Estimates, from a fitted model

# ML-estimated elastic constant C12 [gigapascals]; ML-estimated highest zone-centre phonon frequency [cm-1]; ML-estimated formation enthalpy [eV/atom]; ML-estimated room-temperature thermal conductivity [W/(m K)]; ML-estimated volume per atom [Å³/atom]
Sn0.6657Au2Pb0.2853 = 88 160 -0.09 19.9 19.76
Zr0.9Hf0.1 = 70 170 -0.08 16.6 23.2
Ni0.58Mn0.42 = 92 290 -0.16 41.7 12.21
tetragonal MoSi1.5Sn0.5 [I4/mmm] = 103 420 -0.33 18.8 14.90
Co0.94Zn0.06O2H2 = 58 3700 -1.13 4.77 8.05
cubic Rh0.02C0.98 [Fd-3m] = 126 1400 0.04 779 6.21
Ge0.8Rh6.32W0.528Cr0.352 = 182 260 -0.19 16.5 13.87
Sr4Li3N2Cl5 = 29.0 510 -1.90 1.55 20.9
Ti0.17V0.83 = 120 290 -0.04 16.0 14.43
Fe5Ge2 = 111 290 -0.10 11.6 12.34
Fe0.86Ni0.14 = 132 310 0.00 67 11.90
Rb2AgBiBr6 = 18.4 180 -1.22 0.366 35.2
Co3In = 125 250 0.02 19.3 13.16
Mo3Sb6.17Te0.83 = 75 270 -0.15 3.63 22.4
CdPbO3 = 125 550 -1.14 4.48 13.85
Mn0.3Zn0.7 = 60 250 -0.08 23.1 14.46
Bi0.96Au0.04 = 31.7 100 0.03 8.7 32.5
Cs3RbCl4 = 9.0 120 -2.29 0.70 35.2
CeCoGa5 = 38.6 270 -0.47 26.9 17.88
Cs2AgBiF6 [Fm-3m] = 34.7 440 -2.38 0.56 20.3
SrFeS2 = 41.5 360 -1.46 2.12 22.4
tetragonal YNi2CO2 [I4/mmm] = 118 1100 -1.52 14.5 11.52
K0.2Na0.8Cl = 11.8 190 -2.16 3.81 24.2
In2Re3As9 = 67 290 -0.16 3.67 19.45